## Cd(0001)/SrMoO4(001) interface
ML-r2SCAN+rVV10 results
remark: this method failed a lab check
W_ad (capped at 2γ_metal): 0.38 J/m²

## ThPd2Ge2 (P4/nmm)
ML-r²SCAN results
bulk modulus under hydrostatic loading: 138 GPa

## CsPO3 (Pnma)
ML-r²SCAN results
elastic constant C11: 37 GPa

## Fr2YTl11Cl10 (P3)
ML-r2SCAN + SOC results
conduction-band spin-splitting coefficient α: 0.447 eV Å